Values estimated by a neural network for known or invented materials (not simulated directly)

We ran ML-r2SCAN+rVV10 on Li10Mg2Cd3Br20 in I4/mmm, #139 and found that its effective mass (holes) is 2.15 m0.
When a La5Si3/β-Ga2O3(001) stack is calculated with ML-r2SCAN, the interface energy is -3.46 J/m2.
We ran ML-r2SCAN on Sm2Dy2ZrTiO10 in P-1 and found that its elastic shear modulus is 75 GPa.
We ran ML-r2SCAN on Ir3Cu5 in P4/nmm, #129 and found that its elastic shear modulus is 90 GPa.
When GaOCl (2L) is calculated with ML-r2SCAN+rVV10 (remark: this method failed a lab check), the separation energy per unit area is 0.213 J/m2.
When Al2Mo3O12 (aluminium molybdate) in Pbcn, #60 is calculated with ML-r2SCAN, the effective mass (holes) is 5.4 m0.
When RbInGeAs4 in Pnma, #62 is calculated with ML-r2SCAN+rVV10, the ΔEf is -0.32 eV/atom.
When Sb4Mn3Cu in Pmmm is calculated with ML-r2SCAN, the bulk modulus is 60 GPa.